Calculated results with some random noise added

crystal	space group	case	method	remark	result
m-hafnium(IV) oxide	-	hydrogen–tin complex (H_i–Sn_Hf)	approximate HSE06	-	binding energy (positive if they attract) (Sn_Hf(0) + H_i(+1) → Sn_Hf–H_i(+1)) -0.01 eV
quartz (silicon(IV) oxide)	#154	sodium–magnesium complex (Na_i–Mg_Si)	approximate HSE06	the host may rearrange around Mg_Si–Na_i(+2); the host may rearrange around Mg_Si(+1); a lower state of Mg_Si(+1) may be missing	binding energy (positive if they attract) (Mg_Si(+1) + Na_i(+1) → Mg_Si–Na_i(+2)) 1 eV
α-SnO	P4/nmm	In on Sn's site next to Na on Sn's site	approximate HSE06	-	binding energy (positive if they attract) (In_Sn(-1) + Na_Sn(-1) + 2 h⁺ → In_Sn–Na_Sn(0)) -0.2 eV
CuAu-I ordered InGaAs2	P-4m2	Sn on In's site next to Sn on In's site, an ordered alloy	approximate HSE06	Sn_In–Sn_In(+2) can rearrange into a lower defect	binding energy (positive if they attract) (Sn_In(+1) + Sn_In(+1) → Sn_In–Sn_In(+2)) -0.12 eV
diamond-cubic germanium	-	silicon–carbon complex (Si_Ge–C_Ge)	approximate HSE06	-	binding energy (positive if they attract) (between neutral defects) -0.1 eV
2H-tungsten(IV) selenide	-	oxygen–niobium complex (O_Se–Nb_W)	approximate HSE06	-	binding energy (positive if they attract) (Nb_W(-1) + O_Se(0) → Nb_W–O_Se(-1)) 0.25 eV
monoclinic gallium sesquioxide	-	oxygen–gallium divacancy (V_O–V_Ga)	approximate HSE06	v_Ga–v_O can rearrange into a lower defect; v_Ga can rearrange into a lower defect	binding energy (positive if they attract) (v_Ga(-3) + v_O(+2) → v_Ga–v_O(-1)) 3.7 eV
4H-carborundum	-	fluorine–oxygen complex (F_i–O_C)	approximate HSE06	-	binding energy (positive if they attract) (between neutral defects) 4.89 eV
w-aluminium nitride	-	zirconium–germanium complex (Zr_Al–Ge_Al)	approximate HSE06	-	binding energy (positive if they attract) (between neutral defects) 1.94 eV
zircon-type hafnium(IV) silicate	-	vacancy–boron complex (V_O–B_Si)	approximate HSE06	-	binding energy (positive if they attract) (B_Si(-1) + v_O(+2) → B_Si–v_O(+1)) 2.78 eV
rhombohedral LaAlO3	R-3c	F on O's site next to N on O's site	approximate HSE06	the host may rearrange around F_O–N_O(+3); the host may rearrange around N_O(+2)	binding energy (positive if they attract) (F_O(+1) + N_O(+2) → F_O–N_O(+3)) -0.63 eV
alpha-aluminum(III) oxide	#167	magnesium–calcium complex (Mg_Al–Ca_Al)	approximate HSE06	-	binding energy (positive if they attract) (between neutral defects) 1.05 eV
wurtzite gallium mononitride	#186	gallium–boron complex (Ga_i–B_Ga)	approximate HSE06	B_Ga–Ga_i(+3) has rearranged away from the named sites	binding energy (positive if they attract) (Fermi level at mid-gap) 3.18 eV
ordered Hf0.5Zr0.5O2	#7	tantalum–lanthanum complex (Ta_Hf–La_Hf), an ordered alloy	approximate HSE06	the host may rearrange around La_Hf–Ta_Hf(+2); the host may rearrange around La_Hf(+1)	binding energy (positive if they attract) (La_Hf(+1) + Ta_Hf(+1) → La_Hf–Ta_Hf(+2)) -0.03 eV
β-trisilicon tetranitride	#176	oxygen–aluminum complex (O_N–Al_Si)	approximate HSE06	-	binding energy (positive if they attract) (Fermi level at mid-gap) 1.15 eV
zinc-blende ZnSe	-	hydrogen–indium complex (H_i–In_Zn)	approximate HSE06	-	binding energy (positive if they attract) (In_Zn(+1) + H_i(-1) → In_Zn–H_i(0)) 0.77 eV
cubic gallium monoarsenide	-	beryllium–arsenic complex (Be_Ga–As_Ga)	approximate HSE06	-	binding energy (positive if they attract) (Fermi level at the conduction band's bottom) 0.08 eV
diamond cubic elemental silicon	#227	nitrogen–gold complex (N_Si–Au_Si)	approximate HSE06	-	binding energy (positive if they attract) (between neutral defects) 1.52 eV
ZB indium monophosphide	-	tin–sulfur complex (Sn_In–S_P)	approximate HSE06	-	binding energy (positive if they attract) (between neutral defects) -0.37 eV
indium gallium zinc oxide	#10	vacancy–silicon complex (V_In–Si_Ga), an ordered alloy	approximate HSE06	Si_Ga–v_In(+1) can rearrange into a lower defect; the host may rearrange around Si_Ga–v_In(+1); Si_Ga–v_In can rearrange into a lower defect; the host may rearrange around v_In(0)	binding energy (positive if they attract) (Si_Ga(+1) + v_In(0) → Si_Ga–v_In(+1)) 0.47 eV
monoclinic zirconium(IV) oxide	#14	magnesium–calcium complex (Mg_Zr–Ca_Zr)	approximate HSE06	the host may rearrange around Ca_Zr–Mg_Zr(0); the host may rearrange around Ca_Zr(0)	binding energy (positive if they attract) (Ca_Zr(0) + Mg_Zr(0) → Ca_Zr–Mg_Zr(0)) 0.63 eV